Estimates only: a machine-learned model predicted what each named method would give, and no value below is a calculation or measurement. Some random noise has been added.

Turning to Cd(0001) on ZrO₂(100) (polar orthorhombic hafnia structure) with a sheet density of 2.6e14 N atoms per cm² between them (remark: not checked against measurements), the surrogate r²SCAN relaxed interfacial work of separation amounts to 0.7 J m-2.
Within the surrogate HSE approximation, the binding energy (positive if they attract) (between neutral defects) for Na on Ge's site next to interstitial Na in diamond-cubic Ge (Fd-3m) takes the value 1.5 eV.
According to surrogate r²SCAN, the interface segregation energy (lowest-energy interface site minus semiconductor bulk site) for the H interstitial in the interfacial region of In (body-centred tetragonal)/Si(110) (remark: an idealized interface) equals -1.1 eV.
System: Ca on Si's site next to interstitial Ni in Si2N2O (Cmc21); functional: surrogate HSE; pair binding energy for neutral defects (positive means attraction): 5.84 eV.
The surrogate r²SCAN interfacial dopant segregation energy for a substitutional S atom placed at the Na-on-Ge(111) interface (remark: an idealized interface) is -3.68 eV.
Question: For a complex of a vanadium substitutional on gallium and carbon in an interstitial position in CuAu-type In₀.₅Ga₀.₅As (modeled as an ordered alloy), what is the binding energy (positive if they attract) (between neutral defects) in surrogate HSE? Answer: 2.5 eV.
In surrogate r²SCAN+rVV10, the film-substrate work of separation (including relaxation, with the impurity remaining on the surface where it is more stable) associated with CoAl(110) on ZrO₂(-111) (baddeleyite structure) with an amount of B equivalent to 0.17 ML where the two meet (remark: this method failed a lab check: a work of adhesion's change between two substrates) is about 1.20 J m-2.
This section concerns the Ta-Cu pair (Ta_Si–Cu_i) in diamond cubic Si (Fd-3m), whose binding energy (energy released on pairing) for neutral defects in surrogate HSE is 2.5 eV.
Within surrogate HSE, the association energy for neutral defects (positive means attraction) for a nearest-neighbor C(i)–Br(Si) pair in zinc-blende GeSi (F-43m, cubic, an ordered alloy) comes to 1.70 eV.
The value we adopt for the surrogate HSE pair binding energy for neutral pair from neutral constituents (positive means attraction) of Bᵢ–Hf_Sc in cubic scandium oxide is 0.33 eV.
[surrogate HSE] The binding energy of the complex (> 0 is attractive) for neutral pair from neutral constituents for interstitial Al next to interstitial Pt in β-Ga2O3 (C2/m) is 0.8 eV.
If surrogate r²SCAN is used for As on a host lattice site at an interface site in the La₂O₃/Ge(001) stack (remark: an idealized interface; a learned potential made the glass), the resulting segregation energy (minimum dopant energy over interface sites minus its energy within the semiconductor) is -1.01 eV.
For one Ru atom in an interstitial position placed at the Os-on-Si(001) interface (remark: an idealized interface), the surrogate r²SCAN interfacial dopant segregation energy is about -2.5 eV.
